Learned estimates of DFT results for materials that may not exist (not simulated directly)

According to ML-r2SCAN+rVV10, PtS2 monolayer/Zr (0001) has an unrelaxed work of adhesion of 5.2 J/m^2.